Y₂O₂(CO₃) (Cmcm) by ML-r2SCAN meta-GGA => elastic tensor component C11 230 GPa
Ce5Ni6In11 (Cmmm) by ML-r2SCAN meta-GGA => largest principal plasma frequency 2.65 eV
Sr₃Li₃Zn₈ (P4/n) by ML-r2SCAN meta-GGA => lowest bare plasma energy over all polarisations 3.40 eV
V₂FeAg₂ (C2/m) by ML-r2SCAN meta-GGA => ε2^inter(3 eV) 17.1
ScPO₄ (I4₁/amd), Hᵢ, under the most favorable growth conditions for the defect by ML-r2SCAN with HSE06 band edges (remark: further charges may be stable) => ΔEf(q = 0) with the Fermi energy at the VBM 3.57 eV
Cd₄Bi₄Mn₂Nb₄O₂₃ (C2/m) by ML-HSE06 hybrid DFT => predicted SOC-corrected band gap 2.50 eV
AlGaO₂F₂ (P2₁/c) by ML-r2SCAN+rVV10 shifted to the HSE06 gap => refractive index in the long-wavelength limit 1.62
YZr14Sc15Ge3N21 (Fmmm) by ML-r2SCAN meta-GGA => Young's modulus 300 GPa
HfTi₄Se₈ (R3̄m) by ML-r2SCAN meta-GGA => B/G 1.35
SrMgOTe (P6₃mc) by ML-r2SCAN meta-GGA => largest electromechanical coupling k_t² 2.67 %
La₂ErCoSn (P4/mmm) by ML-r2SCAN meta-GGA => width of the hyperbolic frequency range 0.000 eV
NbIr₈ (I4/mmm) by ML-r2SCAN meta-GGA => width of the hyperbolic frequency range 0.000 eV
Ca₁₂V₇Ni₂SbO₂₇F₆ (R3) by ML-r2SCAN meta-GGA => upper limit of the phonon spectrum 819 cm⁻¹
NaSrLaF₆ (P3) by ML-r2SCAN shifted to the HSE06 gap => refractive index in the long-wavelength limit 1.504
Sr₃Cu₂Ga₂ (Immm) by ML-r2SCAN meta-GGA => elastic tensor component C44 15.5 GPa
P6/mmm YSi2(10-10) on P63/mcm Zr5Ge3(10-10) by ML-r2SCAN+rVV10 => contact potential 1.07 eV
ScNi9Pd2 (Cmmm) by ML-r2SCAN meta-GGA => ε1 at 633 nm -9.6
GdNbO (Pmmn) by ML-r2SCAN meta-GGA => N(EF) 0.453 per eV per atom
KAcSiS₄ (P2₁/m) by ML-r2SCAN+rVV10 => predicted SOC-corrected band gap 3.24 eV
Sm2Mn3Cu9P7 (P-6) by ML-r2SCAN meta-GGA => CIELAB lightness L* 76.0
AgGaP₂O₇ (P2₁/c) by ML-r2SCAN meta-GGA => elastic tensor component C13 68 GPa
RbFe3(SO4)2(OH)6 (R-3m) by ML-r2SCAN+U => gap to the next-higher conduction band in the same spin channel 0.03 eV
BaGeN₂ (I4̄2d) by ML-r2SCAN meta-GGA => theoretical minimum κL 0.96 W m-1 K-1
Y₃Pd₄Al₄ (I4̄3m) by ML-r2SCAN meta-GGA => 450 nm reflectance 47.7 %
La₅Rh₂Co (C2/c) by ML-r2SCAN meta-GGA => volume per atom 28.5 Å^3/atom
LiRhSe4 (C2/m) by ML-r2SCAN meta-GGA => absorption cross section per unit volume of a small sphere in water from 400 to 700 nm 14.4 μm²/μm³
H₂SO₃ (P2₁2₁2₁) by ML-r2SCAN+rVV10 => elastic tensor component C44 10.3 GPa
Hf₆RuPt (Cmmm) by ML-r2SCAN meta-GGA => B/G 2.46
Ba₆SrAu (Amm2) by ML-r2SCAN meta-GGA => resistivity–mean free path product along the best axis 50.0 ×10⁻¹⁶ Ω m²
CsLa₄NdS₈ (Pca2₁) by ML-HSE06 hybrid DFT => electronic part of the polarisability (αel) 55.2 Å³ per formula unit
RbBr₂ (I4₁/a) by ML-r2SCAN+rVV10 => effective mass of conduction electrons within the a–b plane 9.8 mₑ
Cd₄Al₆O₁₃ (R3̄) by ML-r2SCAN meta-GGA => E_CB2 − E_CB1 2.36 eV